Surrogate-model predictions

[estimated r2SCAN+rVV10] P4_2/mnm V8N(110) on top of Pnma ThSe2(101) (remark: this method failed a lab check: work of separation): work of separation = 2.4 J/m²
[estimated r2SCAN+rVV10] Pnnm PtGe2(101) on top of P6_3/mmc AuSn(10-11): work of separation = 1.6 J/m²
[estimated r2SCAN+rVV10] Fm-3m Ir(111) on top of Pm-3m Fe4N(111): work of separation = 6.4 J/m²
[estimated r2SCAN+rVV10] P6_3/mmc Li3P(0001) on top of P2_1/c Ba2Bi2O5(10-1): work of separation = 0.9 J/m²
[estimated r2SCAN+rVV10] P4/mmm FePt(001) on top of P2_13 CoSi(110): work of separation = 4 J/m²
[estimated r2SCAN+rVV10] Fm-3m BaS(100) on top of Pnma MgB4(101): work of separation = 1.4 J/m²
[estimated r2SCAN+rVV10] Pbam Ru5Si3(010) on top of Cmcm YGe3(001): work of separation = 3 J/m²
[estimated r2SCAN+rVV10] P6_3/mmc PtSb(10-10) on top of Fd-3m PrMg2(111): work of separation = 2.4 J/m²